ML-estimated fundamental gap [Al$_{2}$CoAs$_{2}$S$_{7}$] = 1.62 electron-volts
InAl$_{0.01}$Ga$_{0.99}$Sb$_{2}$'s room-temperature ML-estimated lattice component of the thermal conductivity is 5.5 W/m·K.